According to ML-DFT-r2SCAN, Ir<sub>13</sub>Si<sub>3</sub> (Amm2, No. 38) has a largest on-site spin moment (sphere-integrated) of 0.41 Bohr magnetons. At the ML-DFT-r2SCAN level, Co<sub>6</sub>SrSbAs<sub>3</sub> (P-6m2, No. 187) shows a largest on-site spin moment (sphere-integrated) of 1.39 Bohr magnetons. At the ML-DFT-r2SCAN level, Mn<sub>2</sub>CaP<sub>2</sub> (I4/mmm, No. 139) shows a largest on-site spin moment (sphere-integrated) of 3.52 Bohr magnetons. At the ML-r2SCAN+U level, langbeinite-type K<sub>2</sub>Mn<sub>2</sub>S<sub>3</sub>O<sub>12</sub> shows a largest on-site spin moment (sphere-integrated) of 4.28 Bohr magnetons. According to ML-DFT-r2SCAN, InBi<sub>2</sub>U (Pnma, No. 62) has a largest on-site spin moment (sphere-integrated) of 2.73 Bohr magnetons. According to ML-DFT-r2SCAN, AlRh<sub>2</sub>U (P31m, No. 157) has a largest on-site spin moment (sphere-integrated) of 1.72 Bohr magnetons. At the ML-r2SCAN+U level, PtCuY<sub>2</sub>Sr<sub>2</sub>O<sub>8</sub> (Pnma, No. 62) shows a largest on-site spin moment (sphere-integrated) of 0.67 Bohr magnetons. According to ML-DFT-r2SCAN, MnAg<sub>2</sub>GeS<sub>4</sub> (Pna2<sub>1</sub>, No. 33) has a largest on-site spin moment (sphere-integrated) of 4.20 Bohr magnetons. According to ML-DFT-r2SCAN, Al2Zn2InCoS8 (Imma) has a largest on-site spin moment (sphere-integrated) of 1.55 Bohr magnetons. According to ML-DFT-r2SCAN, CoFeLaP<sub>2</sub> (I-4m2, No. 119) has a largest on-site spin moment (sphere-integrated) of 1.36 Bohr magnetons. According to ML-DFT-r2SCAN, NbGdO<sub>5</sub> (P2<sub>1</sub>/c, No. 14) has a largest on-site spin moment (sphere-integrated) of 6.93 Bohr magnetons. According to ML-DFT-r2SCAN, MnPtAg2 (P-62m) has a largest on-site spin moment (sphere-integrated) of 4.14 Bohr magnetons. At the ML-r2SCAN+U level, Li3ScCr2Ge6O18 (C2/m) shows a largest on-site spin moment (sphere-integrated) of 2.43 Bohr magnetons. At the ML-DFT-r2SCAN level, Y2BiNpO8 (Cmmm) shows a largest on-site spin moment (sphere-integrated) of 1.16 Bohr magnetons. According to ML-DFT-r2SCAN, Al<sub>4</sub>NiO<sub>7</sub> (Cmcm, No. 63) has a largest on-site spin moment (sphere-integrated) of 1.67 Bohr magnetons. At the ML-DFT-r2SCAN level, Ni<sub>4</sub>YBa<sub>2</sub>S<sub>8</sub> (Cmmm, No. 65) shows a largest on-site spin moment (sphere-integrated) of 0.87 Bohr magnetons.